Surrogate-model predictions

cubic LaSb(100) covered by bcc Ta(100) was studied in ML-predicted r²SCAN+rVV10, where its ideal work of separation (W_sep) equals 2.5 J m⁻². hexagonal FeSn(0001) covered by marcasite-type NiSb₂(101) was studied in ML-predicted r²SCAN+rVV10, where its ideal work of separation (W_sep) equals 2 J m⁻². pyrite-type RuTe₂(110) covered by TiO₂(110) (P4₂/mnm) was studied in ML-predicted r²SCAN+rVV10, where its ideal work of separation (W_sep) equals 0.7 J m⁻². Within ML-predicted r²SCAN+rVV10, tetragonal Bi₂O₂Se(103) covered by anti-bixbyite Mg₃P₂(110) is found to have an ideal work of separation (W_sep) of 1.4 J m⁻². Within ML-predicted r²SCAN+rVV10, the Tl(0001)/tungsten carbide-type MoC(101̄1) interface (remark: this method has passed no lab check, and failed one on pairs that react) is found to have a separation work of 1.7 J m⁻². Zr(0001) on N-ended TaN(10−12) (tungsten carbide structure) was studied in ML-predicted r²SCAN+rVV10 (remark: this method has passed no lab check, and failed one on pairs that react), where its separation work equals 4.4 J m⁻². rhombohedral MgTiO₃(0001) covered by cubic Ni₃Ge(111) was studied in ML-predicted r²SCAN+rVV10 (remark: this method failed a lab check: work of separation), where its ideal work of separation (W_sep) equals 0.8 J m⁻². cubic Mg₂Ge(110) covered by marcasite-type NiSb₂(101) was studied in ML-predicted r²SCAN+rVV10 (remark: this method failed a lab check: work of separation), where its ideal work of separation (W_sep) equals 1.2 J m⁻². P63/mmc Nb4AlC3(0001) on P63/mmc Tb(0001) was studied in ML-predicted r²SCAN+rVV10, where its ideal work of separation (W_sep) equals 3.2 J m⁻². tetragonal ZrO₂(101) covered by orthorhombic W₂C(101) was studied in ML-predicted r²SCAN+rVV10 (remark: this method failed a lab check: work of separation), where its ideal work of separation (W_sep) equals 2.2 J m⁻². Within ML-predicted r²SCAN+rVV10, Pbcn Mo2C(010) on P63/mmc Tc(10-10) is found to have an ideal work of separation (W_sep) of 5 J m⁻². cubic ThN(100) covered by cubic TaIr₃(100) was studied in ML-predicted r²SCAN+rVV10, where its ideal work of separation (W_sep) equals 3.5 J m⁻². Within ML-predicted r²SCAN+rVV10, Fm-3m Ir(110) on P-3m1 Sm2O2Se(01-11) (remark: this method failed a lab check: work of separation) is found to have an ideal work of separation (W_sep) of 2 J m⁻². Within ML-predicted r²SCAN+rVV10, tetragonal WO₃(001) covered by tetragonal NbAs(001) (remark: this method failed a lab check: work of separation) is found to have an ideal work of separation (W_sep) of 2.1 J m⁻². Pbcn FeAl3Si2(100) on I41/amd YSi2(103) was studied in ML-predicted r²SCAN+rVV10, where its ideal work of separation (W_sep) equals 1.7 J m⁻². Within ML-predicted r²SCAN+rVV10, cubic MgAu(110) covered by tetragonal Sr₂Nb₅O₉(001) is found to have an ideal work of separation (W_sep) of 1.1 J m⁻². Fm-3m Cu(100) on Pm-3m PdCu3(100) was studied in ML-predicted r²SCAN+rVV10, where its ideal work of separation (W_sep) equals 4.2 J m⁻². Fd-3m YPt2(111) on C2/m Pt3Si(110) was studied in ML-predicted r²SCAN+rVV10, where its ideal work of separation (W_sep) equals 4.2 J m⁻². Within ML-predicted r²SCAN+rVV10, cubic TiN(100) covered by hexagonal NbB₂(101̄1) is found to have an ideal work of separation (W_sep) of 1.9 J m⁻². hcp Lu(0001) covered by cubic LaMg(100) was studied in ML-predicted r²SCAN+rVV10, where its ideal work of separation (W_sep) equals 1.9 J m⁻². P4/mmm TiAl(101) on P63/mmc Nb2GaC(0001) was studied in ML-predicted r²SCAN+rVV10, where its ideal work of separation (W_sep) equals 4.4 J m⁻². Within ML-predicted r²SCAN+rVV10, monoclinic Ga₂Se₃(010) covered by Heusler Co₂MnGe(110) (remark: this method failed a lab check: work of separation) is found to have an ideal work of separation (W_sep) of 1.5 J m⁻². Within ML-predicted r²SCAN+rVV10, Pm-3m ZrRh3(110) on I-42d CaGeN2(001) (remark: this method failed a lab check: work of separation) is found to have an ideal work of separation (W_sep) of 3 J m⁻². rhombohedral ScBO₃(101̄1) covered by monoclinic Sr₂Ru₃O₁₀(100) was studied in ML-predicted r²SCAN+rVV10 (remark: this method failed a lab check: work of separation), where its ideal work of separation (W_sep) equals 0.8 J m⁻².